# Properties predicted by machine learning for real and hypothetical materials (not simulated directly)

With ML-r2SCAN+rVV10 with HSE06 band edges, we obtain for Pt(001) on V2O5(001) (shcherbinaite structure) a Schottky barrier Φ_n of 0.51 eV.